Machine-learning estimates, not calculations

Calculations on the Be(0001)–polar orthorhombic hafnia-structured HfO2(110) interface with surrogate r2SCAN+rVV10 (remark: this method failed a lab check: a work of adhesion's change between two substrates) yield a work of separation of 1.6 J m⁻².